Estimates, from a fitted model

For each compound: ML-estimated bandgap [electron-volts]; ML-estimated Vickers hardness [GPa]; ML-estimated formation enthalpy [eV per atom]
Ce0.1La0.9OCl, 4.2 3.38 -3.57
SrIn0.5Rh1.5O4, 1.6 8.9 -1.82
BiNa3Se4Zn [P21/c], 1.6 1.32 -0.89
O12RbSb3Te2, 3.8 5.1 -1.50
BaBiCuS3, 1.3 1.49 -1.07
F1.99Cl0.01 [P63/mmc], 5.7 0.52 -0.23
As2Se7Zr, 1.3 1.15 -0.52
KLi2N, 1.7 2.46 -0.25
KZn2BCl1.9F0.1O3 [R32], 6.4 2.76 -2.12
CdAlSbS, 1.4 2.73 -0.56
Cl3Hg3Sb2Tl, 1.7 0.69 -0.56
LiCuNO3, 2.4 1.94 -0.92
Ba3Bi1.97Sb0.03TeO9, 2.3 4.55 -2.11
Lu0.64Yb0.36VO4, 3.6 8.2 -3.16
Ge1.4Sn0.6SeS, 1.1 1.11 -0.37
Al12CaH10O24, 7.4 10.3 -2.71
La2.97Ho0.03Re2O10, 0.69 7.4 -2.87
Ga4Mg2S14Sn2Zr, 2.4 3.07 -1.06
CsFeO6Se2 [P63mc], 2.6 2.85 -1.37
W0.4Mo0.6O3, 2.7 5.4 -2.02
CuEu3GaSe7, 1.1 2.71 -1.43
Re0.99W0.01O2, 0.56 15.4 -1.54
Zn0.99Co0.01S, 3.7 2.06 -1.04
Eu2ZnGe2S5.85Cr0.15O, 2.3 2.92 -1.46